the Sr3Ti2O7(001) [I4/mmm]/BiOF(001) [P4/nmm] interface was studied in ML-r²SCAN+rVV10 with HSE06 band edges, where its conduction band step from BiOF to Sr3Ti2O7 equals 0.88 eV.
Within ML-r²SCAN + spin-orbit coupling, monoclinic LiNa2BS3 [C2] is found to have a r²SCAN energy gap with spin-orbit interaction of 3.19 eV.
Within ML-r2SCAN meta-GGA, monoclinic Al3Au8La3 [C2/m] is found to have a maximum plasma frequency of 4.03 eV.
In on Cd's site in Cu2CdGeTe2Se2 [C2] (in the growth that favours it most) was studied in ML-r²SCAN+rVV10 with HSE06 band edges (remark: further charges may be stable), where its formation energy in the 0 charge state with the Fermi level at the valence band maximum equals 0.72 eV.